Estimates from a network trained on simulations for real and hypothetical materials.

A (001) slab of calcium holmium sulfide CaHo2S4 (space group Pnma, orthorhombic) was studied in ML-DFT-r2SCAN, where its direction-averaged surface stress (tensile positive) equals 0.45 N/m. Nb11WB12 (space group Amm2) was studied in ML-DFT-r2SCAN, where its Im(ε) at 633 nm equals 21.2.